Estimated by a model fitted to DFT

A vanadium interstitial defect next to calcium substituting for hafnium in monoclinic hafnia was studied in surrogate DFT-HSE06 (remark: shallow levels aren't counted), where its (3+/+) transition level above the valence band equals 0.42 eV.

B on Al's site next to Fe on Al's site in wurtzite AlN (P63mc) was studied in ML-DFT-HSE06 (remark: shallow levels aren't counted), where its (+/0) donor level above the valence band equals 0.71 eV.

Within surrogate DFT-HSE06, Cd on Al's site next to Te on O's site in α-Al2O3 (R-3c) (remark: shallow levels aren't counted) is found to have a (0/-) acceptor level above the valence band of 2.82 eV.